Machine-learning estimates, not calculations

4H-SiC (P63mc), Ga substituting for C and the Cl-on-C substitution on neighbouring sites; estimated HSE06; binding energy of the complex formed via Cl_C(+3) + Ga_C(0) → Cl_C–Ga_C(+3) 0.4 eV